Formula & Space group & Functional & Birefringence Δn \\
\hline
SrZrTeO$_{6}$ & P$\bar{3}$1c & ML-HSE & 0.210 \\
Y$_{2}$O$_{5}$ & P2$_{1}$ & ML-HSE & 0.114 \\
Cu3TaTe2S2 & Cmm2 & ML-r²SCAN & 0.171 \\
KSrTiTaO$_{6}$ & F$\bar{4}$3m & ML-r²SCANh, of the electrons alone, at long wavelengths & 0.003 \\
LaZn$_{3}$GaTi$_{3}$O$_{12}$ & R$\bar{3}$ & ML-HSE06, of the electrons alone, at long wavelengths & 0.053 \\
Mg$_{3}$BeS$_{4}$ & R3m & ML-B3LYP, of the electrons alone, at long wavelengths & 0.011 \\
KAgF$_{4}$ & I4/mcm & ML-HSE & 0.060 \\
trigonal SnNiMnF6 & P-31c & ML-HSE & 0.009 \\
BaLaMgWO$_{6}$ & I$\bar{4}$ & ML-HSE & 0.030 \\
Pr3VS5(SH)3 & P21/m & ML-r²SCAN+U and HSE06 & 0.088 \\
LaMoO$_{4}$F & P2$_{1}$/c & ML-r²SCAN & 0.055 \\
MgSbF$_{5}$ & C2/c & ML-r²SCAN, of the electrons alone, at long wavelengths & 0.073 \\
hexagonal La3AgSnS7 & P63 & ML-r²SCAN and r²SCAN+rVV10 & 0.019 \\
MgDy$_{2}$PtO$_{5}$ & P4/mbm & ML-r²SCAN & 0.127 \\
Sr$_{6}$NiBiPd$_{3}$O$_{12}$ & P1 & ML-r²SCAN & 0.365 \\
HoSbO$_{4}$ & P$\bar{4}$2$_{1}$m & ML-HSE06, on the structure from r²SCAN+U, of the electrons alone, at long wavelengths & 0.053 \\
Li$_{4}$MgPtO$_{4}$ & C2/m & ML-HSEsol, of the electrons alone, at long wavelengths & 0.302 \\
BaBi$_{2}$S$_{4}$ & P222$_{1}$ & ML-HSE & 0.308 \\
Dy$_{3}$TiO$_{6}$ & R$\bar{3}$ & ML-HSE & 0.030 \\
Ca$_{5}$Cu$_{2}$O$_{8}$ & I4/mmm & ML-r²SCAN & 0.356 \\
Y$_{10}$Ta$_{4}$O$_{25}$ & C2/m & ML-r²SCAN and HSE06 & 0.061 \\
Al2GeSb2 & P21 & ML-HSE & 0.070 \\
Na$_{4}$HgP$_{2}$ & R$\bar{3}$m & ML-HSE & 0.508 \\
PbSc$_{2}$Sn$_{2}$Se$_{8}$ & Cc & ML-r²SCAN, of the electrons alone, at long wavelengths & 0.176 \\